These calculated values have been blurred a little, so none is exact

[approximate HSE06] HfO2 in Pca21, first-neighbour pair formed by substitutional N on the O site and substitutional Ti on the Hf site: binding energy (positive if they attract) (N_O(-1) + Ti_Hf(-2) + 2 e⁻ → N_O–Ti_Hf(-5)) = -0.24 eV
[approximate HSE06] β-Ga2O3, one Cl atom in place of a host O atom paired with Zr substituting for Ga at nearest-neighbour distance: binding energy of the complex formed via Cl_O(+1) + Zr_Ga(+1) → Cl_O–Zr_Ga(+2) = -1.02 eV
[approximate HSE06] 2H-WSe2, nearest-neighbor pair of a H interstitial and P replacing a Se atom: E_B (neutral) = 2.75 eV
[approximate HSE06] InGaZnO4 in P2/m, N substituting for O directly beside substitutional N on the O site, an ordered alloy: energy lowering upon pairing, N_O(-1) + N_O(0) → N_O–N_O(-1) = 0.48 eV
[approximate HSE06] diamond cubic Si, one Zn atom in place of a host Si atom with a single Sn atom replacing Si as its nearest neighbour: fixed-charge binding energy (q = -1) = 0.42 eV
[approximate HSE06] zinc-blende SiGe, C replacing a Si atom paired with an extra, interstitial H atom, an ordered alloy (remark: C_Si–H_i can rearrange into a lower defect; C_Si(0) can rearrange into a lower defect): binding energy at E_F = mid-gap = 1.12 eV
[approximate HSE06] wurtzite GaN, substitutional As on the N site as a nearest neighbour of substitutional Mg on the Ga site (remark: As_N–Mg_Ga can rearrange into a lower defect): energy released by the reaction As_N(+1) + Mg_Ga(-1) → As_N–Mg_Ga(0) = 1.14 eV
[approximate HSE06] 4H-SiC, complex of N on the C sublattice and the Si monovacancy at nearest-neighbour separation (remark: N_C–v_Si can rearrange into a lower defect; v_Si can rearrange into a lower defect): binding energy, neutral complex from neutral partners = 3.85 eV
[approximate HSE06] hexagonal La2O3 in P-3m1, Si on La's site next to Y on La's site: binding energy with the Fermi level at mid-gap = 0.08 eV
[approximate HSE06] germanium, Si_Ge-V_Ge complex: binding energy (positive if they attract) (Si_Ge(0) + v_Ge(-1) → Si_Ge–v_Ge(-1)) = -0.11 eV
[approximate HSE06] cubic Y2O3, nearest-neighbor pair of substitutional N on the O sublattice and a N_O substitution: binding energy of the complex formed via N_O(0) + N_O(+1) → N_O–N_O(+1) = 2.5 eV
[approximate HSE06] wurtzite ZnO, Ga on Zn's site next to Ga on Zn's site: binding energy in the neutral charge state = -0.55 eV